Estimates for ideal, clean interfaces

At the ML-predicted r²SCAN+rVV10 level, WC-type ZrTe(101̄0) deposited on mullite-type Bi₂Al₄O₉(001) (remark: this method failed a lab check: work of separation) shows a work of separation W_sep of 0.27 J/m2.
At the ML-predicted r²SCAN+rVV10 level, hexagonal close-packed Os(0001) deposited on ferroelectric orthorhombic HfO₂(110) (remark: this method failed a lab check: work of separation) shows a work of separation W_sep of 2.04 J/m2.
At the ML-predicted r²SCAN+rVV10 level, orthorhombic IrGe(011) deposited on cubic GaSb(110) (remark: this method failed a lab check: work of separation) shows a work of separation W_sep of 1.48 J/m2.
According to ML-predicted r²SCAN+rVV10, Pm-3m CsCl(110) on Pbca PdSe2(001) has a work of separation W_sep of 0.32 J/m2.
According to ML-predicted r²SCAN+rVV10, Pm-3m ThTe(100) on R-3m Bi2Te2Se(0001) (remark: this method failed a lab check: work of separation) has a work of separation W_sep of 2.77 J/m2.
According to ML-predicted r²SCAN+rVV10, fcc Cu(111) deposited on rosiaite-type PbSb₂O₆(112̄0) (remark: this method failed a lab check: work of separation) has a work of separation W_sep of 1.42 J/m2.
At the ML-predicted r²SCAN+rVV10 level, C15 PrPt₂(100) deposited on monoclinic Pt₃Si(101̄) shows a work of separation W_sep of 3.49 J/m2.
According to ML-predicted r²SCAN+rVV10, tetragonal FePt(100) deposited on body-centered cubic Nb(110) has a work of separation W_sep of 5.22 J/m2.